Values estimated by a neural network (not calculations)

When BaZn₆Si₄ (P-6m2, hexagonal) is calculated with ML-r2SCAN meta-GGA, the worst-axis resistivity scaling figure of merit ρ_0 × λ is 47.2 ×10⁻¹⁶ Ω m². When La₄Mg₁₀AlGa₃Sn₁₂ (Pmm2, orthorhombic) is calculated with ML-r2SCAN meta-GGA, the worst-axis resistivity scaling figure of merit ρ_0 × λ is 111 ×10⁻¹⁶ Ω m².